Predictions of a model fitted to DFT:

[ML-r²SCAN] BaEr2ZnO5 (space group Pnma): lattice contribution to the thermal conductivity at 300 K (directional average, single isotope per element, r2SCAN + BTE) = 4 W/(m K)
[ML-r²SCAN] Ni15O14 (space group C2/m, No. 12), temp. 300 K: isotopically pure lattice thermal conductivity = 14 W/(m K)
[ML-r²SCAN] Li4BiRhO6 (space group C2, No. 5), temp. 300 K: isotopically pure lattice thermal conductivity = 2.8 W/(m K)
[ML-r²SCAN] SrHfSiO5 (space group C2/m, No. 12), temperature: 300: lattice contribution to the thermal conductivity at 300 K (directional average, single isotope per element, r2SCAN + BTE) = 2.6 W/(m K)
[ML-r²SCAN] NaMgAlAs2 (space group P2/m, No. 10), temperature: 300: lattice contribution to the thermal conductivity at 300 K (directional average, single isotope per element, r2SCAN + BTE) = 3.1 W/(m K)
[ML-r²SCAN] AgBa3Ti5Ta3O21 (space group Cmc21, No. 36): lattice contribution to the thermal conductivity at 300 K (directional average, single isotope per element, r2SCAN + BTE) = 1.6 W/(m K)
[ML-r²SCAN] CaGaO3 (space group R3): lattice contribution to the thermal conductivity at 300 K (directional average, single isotope per element, r2SCAN + BTE) = 4 W/(m K)
[ML-r2SCAN+rVV10] Li2BaTe2 (space group P-3m1), temperature: 300: lattice contribution to the thermal conductivity at 300 K (directional average, single isotope per element, r2SCAN + BTE) = 5 W/(m K)